Surrogate-model predictions

[ML-estimated r2SCAN+rVV10] film of LuTaO₄ (010) on MgAl₂Se₄ (0001): work of separation = 0.28 J/m2
[ML-estimated r2SCAN+rVV10] MgTiO₃ (0001) (ilmenite structure)–Y (0001) interface (remark: this method failed a lab check: a work of adhesion's change between two substrates): work of separation = 2.31 J/m2
[ML-estimated r2SCAN+rVV10] film of SmSI (0001) on Ge (100): work of separation = 0.22 J/m2
[ML-estimated r2SCAN+rVV10] Pm-3m YMg(111) on R-3m Y2C(0001): work of separation = 1.59 J/m2
[ML-estimated r2SCAN+rVV10] P6322 Ni3N(0001) on P-3m1 CaMg2N2(0001) (remark: this method failed a lab check: work of separation): work of separation = 1.76 J/m2
[ML-estimated r2SCAN+rVV10] film of Y₂C (0001) on V₃Sb (111): work of separation = 2.42 J/m2
[ML-estimated r2SCAN+rVV10] film of Ni₃C (011̄2) on NiSi (001): work of separation = 4.18 J/m2
[ML-estimated r2SCAN+rVV10] film of Ti₆Ge₅ (110) on NdHg (111): work of separation = 2.48 J/m2
[ML-estimated r2SCAN+rVV10] film of VN (100) on Ba₂PCl (101̄4) (remark: this method failed a lab check: work of separation): work of separation = 0.76 J/m2
[ML-estimated r2SCAN+rVV10] Pm-3n Mo3Ga(100) on R-3m NaHF2(01-12) (remark: this method failed a lab check: work of separation): work of separation = 0.89 J/m2
[ML-estimated r2SCAN+rVV10] Ba(110) on SnO2-ended BaSnO3(001) (cubic perovskite structure) (remark: this method failed a lab check: a work of adhesion's change between two substrates): work of separation = 2.88 J/m2
[ML-estimated r2SCAN+rVV10] film of SrSn (001) on LaPd₃ (111): work of separation = 1.52 J/m2